monoclinic KRbTc2O6 (space group Cm), (11-1) facet
functional: ML-r²SCAN
mean in-plane tensile surface stress: 0.01 N/m